Estimates for ideal, clean interfaces

crystal, functional, work of separation [J/m²]
Fddd TiGe2(111) on P63/mmc Mg(0001), ML-predicted r2SCAN+rVV10, 1.52
MgSb2O6 (100) (P42/mnm) covered by Ag2O (100) (Pn-3m), ML-predicted r2SCAN+rVV10, 1.63